Estimates, from a fitted model

# ML-estimated atomic volume Ω [Å³]; ML-estimated formation enthalpy per atom [eV/at.]
Rb6U7Mo5O39, 17.8, -2.72
Ra2Ag, 49, -0.15
Rb2ThPt3S6, 25, -1.13
Rb1.94Cs0.06ThF6, 17.6, -3.83
CsUCrH3S8, 22, -0.83
N2O7Rb10Th, 24, -1.48
CsNpH2UO7, 15.5, -2.64
ThMg4 (I4/mmm), 26, -0.05
Th0.92U0.08Cl3.23 (P63/mcm), 28, -2.40